# Learned estimates of DFT results for real and hypothetical materials

Crystal  Symmetry  Functional  TD derived from the average phonon frequency [K]
trigonal Cr3 O38 Sr18 Te6 Zr3  P3m1, no. 156  ML-r²SCAN+U  553